# A fitted model's guesses for possibly hypothetical materials (not first-principles results)

Zr3PdAg2Zn2O (space group Amm2) by ML-DFT (r2SCAN) → total DOS at the Fermi energy calculated with SOC 0.536 per eV per atom
CaAuZn (space group Pnma) by ML-DFT (r2SCAN) → E_coh (SOC) 3.06 eV per atom
La4Au2PSe (space group P2/m) by ML-DFT (r2SCAN) → unscreened intraband plasma energy 2.50 eV
Fm-3m Co2MnGe(100) on P4/nmm Bi2OS2(001) by ML-r2SCAN+rVV10 → shortest distance across the interface 2.23 angstrom
C22H28N2O2Cr2 (space group C2) by ML-r2SCAN+rVV10 shifted to the HSE06 gap → direct-transition absorption coefficient α(589 nm) 0.0 per μm
Ca2AgZn3Sb4 (space group P-4m2) by ML-DFT (r2SCAN) → width of the photon-energy range with hyperbolic dispersion 0.765 eV
Sr2Ca3Si7 (space group P-62m) by ML-DFT (r2SCAN) → bulk modulus B 57 GPa
ScCrO4 (space group I4122) by ML-r2SCAN+U → mh* along c 3.3 m0